These calculated values have been blurred a little, so none is exact

With approximate HSE06, we obtain for a complex of scandium on the hafnium site and sulfur on the oxygen site in monoclinic HfO2 (remark: a level of S_O–Sc_Hf may be missing) a transition level above valence band (+1/-1) of 2.7 eV.